Estimates from a network trained on simulations for materials that may not exist.

Calculations on mercury(II) fluoride (#64) with ML-r2SCAN+U yield a formation energy of -1.6 eV/atom.